Estimates, from a fitted model

For each compound: ML-estimated band gap [eV]; ML-estimated melting point [K]; ML-estimated high-frequency relative permittivity
TlBSe₁.₂S₁.₈ = 1.95 720 6.1
C7Br5 = 2.71 560 3.7
Ru0.9Rh0.1S2 = 1.26 1800 14
Al₄Ag₃S₁₀ = 2.54 1100 5.5
In₃AgS₅ = 1.76 1300 6.7
Sm2Pb2Se7 = 0.80 1300 13
SrNiSO = 1.03 1600 5.7
Ag₁.₉Cu₀.₁Ga₂Te₃S = 1.52 1000 8